# Learned estimates of DFT results for possibly hypothetical materials (not simulated directly)

an ML model of a learned potential predicts that glassy Si22.3Sr21.4O36.6N19.7 has a specific mass of 3.73 g/cm^3.
an ML model of a learned potential gives glassy germanium-arsenic-selenium (11 at.% Ge, 12 at.% As and 77 at.% Se) a specific mass of 4.07 g/cm^3.
an ML model of a learned potential gives glassy germanium-silicon-arsenic-sulfur (19 at.% Ge, 12 at.% Si, 7 at.% As and 62 at.% S) a specific mass of 2.37 g/cm^3.
an ML model of a learned potential predicts that glassy iron-antimony-tellurium-sulfur (25 at.% Fe, 12 at.% Sb, 48 at.% Te and 15 at.% S) has a specific mass of 5.14 g/cm^3.
an ML model of a learned potential predicts that glassy germanium-sulfur (28 at.% Ge and 72 at.% S) has a specific mass of 2.30 g/cm^3.
an ML model of a learned potential predicts that glassy Al20.4Ta10.4Mg6.3O62.9 has a specific mass of 4.82 g/cm^3.
an ML model of a learned potential gives amorphous La71Si29 oxynitride with 33% N a specific mass of 5.49 g/cm^3.
an ML model of a learned potential predicts that glassy Si23.7Ti10.2O62.8N3.3 has a specific mass of 2.60 g/cm^3.
an ML model of a learned potential predicts that glassy arsenic-antimony-tellurium-selenium (24 at.% As, 5 at.% Sb, 21 at.% Te and 50 at.% Se) has a specific mass of 4.74 g/cm^3.
an ML model of a learned potential predicts that amorphous Ge13Sb14Si14Se59 has a specific mass of 4.16 g/cm^3.
an ML model of a learned potential gives glassy arsenic-tellurium-selenium-sulfur (38 at.% As, 20 at.% Te, 28 at.% Se and 14 at.% S) a specific mass of 4.37 g/cm^3.
an ML model of a learned potential gives amorphous As30Si21Ga13Te21Se15 a specific mass of 4.40 g/cm^3.